Li<sub>6</sub>Y<sub>2</sub>Nb<sub>3</sub>SbO<sub>15</sub> [I-4m2] was studied in ML-r²SCAN, where its electron polaron binding equals 209 meV.
Within ML-r2SCAN+rVV10 and r2SCAN, Li<sub>6</sub>LaAl<sub>4</sub>Sb<sub>3</sub>As<sub>4</sub> [Cm] is found to have an electron polaron binding of 19 meV.
HgInON [Pmc2<sub>1</sub>] was studied in ML-r²SCAN, where its electron polaron binding equals 21 meV.
K<sub>10</sub>Ca<sub>7</sub>BiCl<sub>27</sub> [P-1] was studied in ML-r2SCAN+rVV10 and r2SCAN, where its electron polaron binding equals 212 meV.